These calculated values have been blurred a little, so none is exact

Crystal & Space group & Case & Functional & Remark & Result \\
\hline
alpha-Al2O3 & - & nearest-neighbour pair of a single Hf atom replacing Al and substitutional Hf on the Al site & approximate HSE06 & - & 0/-1 thermodynamic level below the CBM 1.41 eV \\
β-Ga2O3 & - & nearest-neighbor pair of substitutional beryllium on the gallium sublattice and substitutional beryllium on the gallium sublattice & approximate HSE06 & the host may rearrange around Be_Ga–Be_Ga(+2) & fixed-charge binding energy for Be_Ga(+1) + Be_Ga(+1) → Be_Ga–Be_Ga(+2) 0.12 eV \\
bcc Mo & - & Mo-site Ag with an adjacent Mo vacancy & approximate r2SCAN & - & hopping barrier for long-range diffusion (in all three dimensions) 1.35 eV \\
HfZrO4 & Pc & complex of substitutional La on the Hf sublattice and Ta at a Hf site, an ordered alloy & approximate HSE06 & the host may rearrange around La_Hf–Ta_Hf(+2) & E_C − ε(+2/+1) 5.22 eV \\
ZrO2 & - & Pt on interstitial sites carrying total charge +2, monoclinic & approximate r2SCAN & - & hopping barrier for long-range diffusion (along [1 0 1]) 3.62 eV \\
monoclinic HfO2 & P21/c & barium replacing a hafnium atom paired with barium at a hafnium site & approximate HSE06 & the host may rearrange around Ba_Hf(0) & complex binding energy for total charge 0 1.56 eV \\
4H-SiC & - & Be_Si-Mg_Si pair & approximate HSE06 & - & stabilization energy of the pair in Be_Si(-1) + Mg_Si(-1) → Be_Si–Mg_Si(-2) 0.17 eV \\
cubic diamond (C) & - & single S atom replacing C and substitutional Si on the C site on neighbouring sites & approximate HSE06 & - & charge-conserving binding energy for S_C(0) + Si_C(0) → S_C–Si_C(0) -0.71 eV \\
cubic BN & - & Be at a site normally held by B next to a single Be atom replacing B & approximate HSE06 & a level of Be_B–Be_B(0) may be missing & energy of the 0/-1 transition below the conduction band bottom 5.57 eV \\
rock-salt MgO & - & Li-on-Mg substitution immediately neighbouring Ga on the Mg sublattice & approximate HSE06 & - & transition level above valence band (0/-2) 6.19 eV \\
La2O3 & P-3m1 & Si in interstitial configuration with charge +4, hexagonal & approximate HSE06 & The lowest form's or the saddle's largest moves, in the smaller cell and then in HSE06, add up to over 0.8 Å, so HSE06's value is less sure & migration enthalpy (within the (0 0 1) plane) 2.77 eV \\
diamond cubic Si & - & single Ge atom replacing Si and the V_Si defect on neighbouring sites & approximate HSE06 & - & complex binding energy for total charge 0 0.07 eV \\
HfSiO4 & I41/amd & Si on Hf's site next to Y on Hf's site & approximate HSE06 & the host may rearrange around Si_Hf–Y_Hf(+1) & (+1/0) level measured from the valence band maximum 0.67 eV \\
zinc-blende SiGe & F-43m & H_i interstitial beside a vacant silicon site, an ordered alloy & approximate HSE06 & - & transition level below conduction band (0/-1) 0.86 eV \\
α-quartz SiO2 & - & 1NN complex of a single H interstitial with the N-on-O substitution & approximate HSE06 & - & energy released by the reaction N_O(-1) + H_i(+1) → N_O–H_i(0) 3.53 eV \\
wurtzite GaN & - & nearest-neighbor pair of an extra, interstitial N atom and P replacing a N atom & approximate HSE06 & - & ε(+1/0) referenced to the valence band edge 1.83 eV \\
crystalline InGaZnO4, with Ga and Zn ordered in rows & - & interstitial F and substitutional Si on the Ga site side by side & approximate HSE06 & Si_Ga–F_i(+2) can rearrange into a lower defect; Si_Ga–F_i can rearrange into a lower defect; the host may rearrange around Si_Ga–F_i(+2) & location of ε(+2/+1) above the valence band edge 0.27 eV \\
wurtzite BeO & - & complex of the O vacancy and a vacant O site & approximate HSE06 & - & binding energy of the complex formed via v_O(-2) + v_O(0) → v_O–v_O(-2) 1.39 eV \\
wurtzite AlN & - & yttrium at an aluminum site beside calcium at an aluminum site & approximate HSE06 & - & ε(+1/0) − E_V 0.44 eV \\
Cu2O & Pn-3m & Hf migration by the interstitial mechanism, cuprite, charge +2 & approximate r2SCAN & At the lowest form or the saddle a carrier is only weakly bound, and spreads over much of the supercell; The lowest form's or the saddle's largest moves, in the smaller cell and then in HSE06, add up to over 0.8 Å, so HSE06's value is less sure; At the highest saddle the closed shell isn't the lowest electronic state & migration energy (in all three dimensions) 0.45 eV \\
bulk 2H-WS2 & - & 1NN complex of Cl on the S sublattice with the N_S substitutional defect & approximate HSE06 & at or just beyond a band edge in HSE06 & ε(0/-1) − E_V 2.06 eV \\
cubic In2O3 & - & Mg on In's site next to a vacancy of In & approximate HSE06 & - & neutral-state association energy 1.02 eV \\
cubic Sc2O3 & Ia-3 & Mg on Sc's site next to Si on Sc's site & approximate HSE06 & - & energy of the +1/0 transition above the valence band top 1.41 eV \\
zinc-blende InP & - & P on the In sublattice and Be on the In sublattice side by side & approximate HSE06 & - & binding energy (attraction positive) for Be_In(-1) + P_In(0) → Be_In–P_In(-1) 0.33 eV \\